Neural-network predictions for known or invented materials (not first-principles results)

formula & symmetry & case & theory & remark & result \\
\hline
Ta2O5 & C2/m & interstitial H & ML-hybrid DFT (HSE06) & further charges may be stable & transition level above valence band (+1/0) 3.9 eV \\
hexagonal Al$_9$V$_3$Ga$_3$BiO$_{24}$ & #174 & - & ML-r2SCAN+U and PBEsol+U & - & static permittivity 15 \\
monoclinic HfBe$_{15}$CrNiO$_{19}$ & #14 & - & ML-r2SCAN+U & without LO-TO splitting & top optical phonon 1028 cm⁻¹ \\
triclinic C$_{22}$H$_{42}$In$_4$NiO$_6$ & #2 & - & ML-r2SCAN+rVV10 & - & mean electron mass 7 electron masses \\
amorphous Si51La45B4 oxide & - & - & ML-r2SCAN with HSE06's shift & a learned potential made the glass; this method failed a lab check & predicted Tauc gap 6.3 eV \\
tetragonal CdZnS$_2$ & #122 & Co substitutional on Zn ($\mathrm{Co_{Zn}}$) & ML-DD-RSH-CAM & further charges may be stable & transition level above valence band (0/-1) 3.3 eV \\
LiInAsH & P21 & - & ML-hybrid DFT (HSE06) & - & predicted band gap 1.7 eV \\
monoclinic Mg$_6$Ta$_4$V$_2$Ni$_3$O$_{24}$ & #9 & - & ML-r2SCAN+U & - & shear modulus 76 GPa \\
tetragonal GaSnSbO$_6$ & #102 & - & ML-r2SCANh & - & electronic permittivity 3.9 \\
FeCrVO4 & Cmcm & - & ML-DFT (r2SCAN) & - & electronic permittivity 6.5 \\
amorphous Fe$_{0.84}$B$_{0.12}$In$_{0.04}$ & - & - & ML-DFT (r2SCAN) & a learned potential made the glass & formation energy 0.1 eV/atom \\
trigonal BaAl(BO$_4$)$_2$ & #164 & - & ML-hybrid DFT (HSE06) & - & predicted band gap 0.0 eV \\
ZnO(10$\bar{1}$0)/ZrGa interface & - & - & ML-r2SCAN with HSE06 band edges & this method failed a lab check & electron barrier -0.3 eV \\
orthorhombic MgFe$_2$Ge$_2$ & #70 & - & ML-DFT (r2SCAN) & - & plasma frequency 1.4 eV \\
LaSF & P4/nmm & F on S's site, in the growth that favours it most & ML-r2SCAN with HSE06 band edges & further charges may be stable & formation energy with Fermi level in mid gap -0.8 eV \\
amorphous In73Sn16Si11 oxide & - & - & ML-r2SCAN+rVV10 & a learned potential made the glass & Young's modulus 106 GPa \\
Ir(111) on MoSi-terminated Mo$_3$Si(001) & - & - & ML-r2SCAN+rVV10 & this method failed a lab check & work of separation 4.8 J/m² \\
CuPd(110) on TaN-terminated Ta$_2$N(11$\bar{2}$1) & - & - & ML-r2SCAN+rVV10 & this method failed a lab check & work of separation 3.9 J/m² \\
hafnium in copper at 450 K & - & - & ML-DFT (r2SCAN) & - & free energy of segregation to grain boundaries -0.9 eV \\
orthorhombic NdMnO$_3$ & - & (101) surface plane & ML-DFT (PBEsol) & - & surface energy 1.4 J/m² \\
tetragonal NiFeCrO$_4$ & #91 & (110) surface plane, from the bulk band edges & ML-hybrid DFT (HSE06) & - & ionization potential 6.2 eV \\
interface of In$_{0.1875}$Al$_{0.5}$Ga$_{0.3125}$P with AlAs, strained to Ge (110) & - & - & ML-HSE06 + spin-orbit coupling & this method failed a lab check & hole barrier from the first layer into the second -0.1 eV \\
hexagonal Zr$_5$Sb$_3$N & #193 & - & ML-DFT (r2SCAN) & - & energy of formation -1.0 eV per atom \\
Al$_2$O$_3$(100) (C2/m)/KHoS$_2$(10$\bar{1}$4) (R$\bar{3}$m) interface & - & - & ML-r2SCAN+rVV10 with HSE06 band edges & 4f levels left out & valence offset (film less substrate) -2.3 eV \\
Na3AgO2 & Ibam & interstitial H & ML-DD-RSH-CAM & further charges may be stable & transition level above valence band (+1/0) 2.5 eV \\
Fm-3m Co2MnAl(100) on C2/c Ba2ZnO3(001) & - & - & ML-r2SCAN+rVV10 with HSE06 band edges & this method failed a lab check & electron barrier 1.3 eV \\
orthorhombic Sr$_2$PtO$_3$ & #71 & - & ML-DFT (r2SCAN) & - & energy of formation -2.3 eV per atom \\
orthorhombic Ti$_3$RhC & #74 & - & ML-DFT (r2SCAN) & - & plasma frequency 2.9 eV \\
HgCa2O3 & R-3m & - & ML-DFT (r2SCAN) & - & static permittivity 9 \\
tetragonal Tl$_8$SiTe$_9$Mo$_2$Se & #141 & - & ML-r2SCAN+rVV10 & - & energy of formation -0.3 eV per atom \\
amorphous Zr$_{0.72}$Al$_{0.23}$Sc$_{0.05}$O$_{1.86}$ & - & - & ML-r2SCAN+rVV10 & a learned potential made the glass & formation energy -3.6 eV/atom \\
triclinic Rb$_3$InSb$_5$Mo & #1 & (110) surface plane, from the bulk band edges & ML-DFT (r2SCAN) & - & ionization potential 3.3 eV \\